Learned estimates of DFT results for known or invented materials:

ML-DFT-r2SCAN run on orthorhombic FeYBa₂O₅ [Cmc2₁], (010) surface finished: ionization potential (IP) = 4.10 eV
ML-DFT-r2SCAN run on Li2Ti4O9 [P-3c1], (01-12) surface finished: ionization potential (IP) = 7.12 eV
ML-r2SCAN+U run on orthorhombic VMnO₄ [Cmcm], (101) surface finished: ionization potential (IP) = 7.02 eV
ML-r2SCAN+rVV10 run on monoclinic VKRbSeS₂ [C2/m], (10-1) surface finished: ionization potential (IP) = 3.82 eV